{"compound": "InGaSb (56.25% In)/AlGaSb (6.25% Al) interface grown on GaSb(110)", "method": "ML-HSE06 + SOC", "remark": "this method failed a lab check", "Ec(Al0.0625Ga0.9375Sb) - Ec(In0.5625Ga0.4375Sb) [eV]": 0.1}
{"compound": "Al0.3125Ga0.6875P/GaP0.3125Sb0.6875 on GaP(001)", "method": "ML-HSE06 + SOC", "remark": "this method failed a lab check", "Ec(GaP0.3125Sb0.6875) - Ec(Al0.3125Ga0.6875P) [eV]": -0.2}
{"compound": "ZnMgS (37.5% Zn)/AlGaAs (50% Al) interface grown on Si0.25Ge0.75(001)", "method": "ML-HSE06 + SOC", "remark": "this method failed a lab check", "Ec(Al0.5Ga0.5As) - Ec(Zn0.375Mg0.625S) [eV]": 0.1}
{"compound": "In0.25Ga0.75As0.375P0.625/InAlP (62.5% In) interface grown on Ge(110)", "method": "ML-HSE06 + SOC", "remark": "this method failed a lab check", "Ec(In0.625Al0.375P) - Ec(In0.25Ga0.75As0.375P0.625) [eV]": 0.1}
{"compound": "In0.125Ga0.875As0.1875Sb0.8125/In0.5Al0.125Ga0.375As interface grown on AlAs0.375Sb0.625(001)", "method": "ML-HSE06 + SOC", "remark": "this method failed a lab check", "Ec(In0.5Al0.125Ga0.375As) - Ec(In0.125Ga0.875As0.1875Sb0.8125) [eV]": -0.5}
{"compound": "GaAs/Si on Ge(110)", "method": "ML-HSE06 + SOC", "remark": "this method failed a lab check", "Ec(Si) - Ec(GaAs) [eV]": -0.4}
{"compound": "Al0.125Ga0.875Sb/Al0.5Ga0.5Sb on Al0.5625Ga0.4375Sb(001)", "method": "ML-HSE06 + SOC", "remark": "this method failed a lab check", "Ec(Al0.5Ga0.5Sb) - Ec(Al0.125Ga0.875Sb) [eV]": 0.3}
{"compound": "In0.1875Al0.8125As0.125P0.875/AlGaP (75% Al) interface grown on In0.125Ga0.875As(001)", "method": "ML-HSE06 + SOC", "remark": "this method failed a lab check", "Ec(Al0.75Ga0.25P) - Ec(In0.1875Al0.8125As0.125P0.875) [eV]": -0.1}
{"compound": "GaAs/GaAsP (56.25% P) interface grown on AlAs0.5Sb0.5(001)", "method": "ML-HSE06 + SOC", "remark": "this method failed a lab check", "Ec(GaAs0.4375P0.5625) - Ec(GaAs) [eV]": 0.2}
{"compound": "GaAsSb (68.75% Sb)/In0.6875Al0.1875Ga0.125P interface grown on GaAs0.125Sb0.875(001)", "method": "ML-HSE06 + SOC", "remark": "this method failed a lab check", "Ec(In0.6875Al0.1875Ga0.125P) - Ec(GaAs0.3125Sb0.6875) [eV]": 0.1}
{"compound": "ZnCdSe (50% Zn)/GaAsSb (50% Sb) interface grown on Zn0.75Cd0.25Se(001)", "method": "ML-HSE06 + SOC", "remark": "this method failed a lab check", "Ec(GaAs0.5Sb0.5) - Ec(Zn0.5Cd0.5Se) [eV]": 0.4}
{"compound": "GeSn (12.5% Sn)/ZnSTe (81.25% Te) interface grown on Ge(110)", "method": "ML-HSE06 + SOC", "remark": "this method failed a lab check", "Ec(ZnS0.1875Te0.8125) - Ec(Ge0.875Sn0.125) [eV]": 0.6}
{"compound": "GaAsP (56.25% P)/InAsP (31.25% P) interface grown on In0.125Al0.875As(001)", "method": "ML-HSE06 + SOC", "remark": "this method failed a lab check", "Ec(InAs0.6875P0.3125) - Ec(GaAs0.4375P0.5625) [eV]": -0.6}
{"compound": "In0.3125Al0.4375Ga0.25As/In0.5Al0.5As0.9375Sb0.0625 interface grown on GaSb(001)", "method": "ML-HSE06 + SOC", "remark": "this method failed a lab check", "Ec(In0.5Al0.5As0.9375Sb0.0625) - Ec(In0.3125Al0.4375Ga0.25As) [eV]": 0.1}
{"compound": "In0.3125Ga0.6875As0.75P0.25/Al0.75Ga0.25As0.75P0.25 on GaAs(001)", "method": "ML-HSE06 + SOC", "remark": "this method failed a lab check", "Ec(Al0.75Ga0.25As0.75P0.25) - Ec(In0.3125Ga0.6875As0.75P0.25) [eV]": 0.3}
{"compound": "In0.3125Ga0.6875As0.375Sb0.625/InPSb (25% Sb) interface grown on InP(001)", "method": "ML-HSE06 + SOC", "remark": "this method failed a lab check", "Ec(InP0.75Sb0.25) - Ec(In0.3125Ga0.6875As0.375Sb0.625) [eV]": -0.2}